Estimates from a network trained on simulations for real and hypothetical materials.

We ran ML-DD-r2SCANH with spin-orbit coupling on ScAsSe3 (#36) and found that its excess of the least direct gap over the band gap by DD-r2SCANH is 0.29 eV.

We ran ML-DD-r2SCANH on ErKF4 (#141) (remark: 4f levels left out) and found that its excess of the least direct gap over the band gap by DD-r2SCANH is 0.01 eV.

We ran ML-DD-r2SCANH with spin-orbit coupling on PdSc2S4 (#112) and found that its excess of the least direct gap over the band gap by DD-r2SCANH is 0.12 eV.

When YIn6As7 (#146) is calculated with ML-DD-r2SCANH with spin-orbit coupling, the excess of the least direct gap over the band gap by DD-r2SCANH is 0.00 eV.

When Sb4Se10 (#2) is calculated with ML-DD-r2SCANH, the excess of the least direct gap over the band gap by DD-r2SCANH is 0.09 eV.

We ran ML-DD-r2SCANH with spin-orbit coupling on Zr4Si5N12 (#44) and found that its excess of the least direct gap over the band gap by DD-r2SCANH is 0.13 eV.

We ran ML-DD-r2SCANH with spin-orbit coupling on SbSeN5 (#1) and found that its excess of the least direct gap over the band gap by DD-r2SCANH is 0.15 eV.

We ran ML-DD-r2SCANH with spin-orbit coupling on Hg3CdZn2Te2S4 (#2) and found that its excess of the least direct gap over the band gap by DD-r2SCANH is 0.00 eV.

When Zn2CdS3 (#44) is calculated with ML-DD-r2SCANH with spin-orbit coupling, the excess of the least direct gap over the band gap by DD-r2SCANH is 0.00 eV.

When AlLaCa3S12 (#1) is calculated with ML-DD-r2SCANH with spin-orbit coupling, the excess of the least direct gap over the band gap by DD-r2SCANH is 0.10 eV.

When Al3PN4 (#121) is calculated with ML-DD-r2SCANH, the excess of the least direct gap over the band gap by DD-r2SCANH is 0.31 eV.

When Rb3Se9P2 (Pbcn) is calculated with ML-DD-r2SCANH with spin-orbit coupling, the excess of the least direct gap over the band gap by DD-r2SCANH is 0.03 eV.

We ran ML-DD-r2SCANH with spin-orbit coupling on Ge4SiSe6 (#9) and found that its excess of the least direct gap over the band gap by DD-r2SCANH is 0.10 eV.

We ran ML-DD-r2SCANH with spin-orbit coupling on Bi4Mg7CaI4 (#4) and found that its excess of the least direct gap over the band gap by DD-r2SCANH is 0.01 eV.

When GaSeS (#14) is calculated with ML-DD-r2SCANH with spin-orbit coupling, the excess of the least direct gap over the band gap by DD-r2SCANH is 0.16 eV.

When Cu2HfSe2SO9 (#2) is calculated with ML-DD-r2SCANH with spin-orbit coupling, the excess of the least direct gap over the band gap by DD-r2SCANH is 0.03 eV.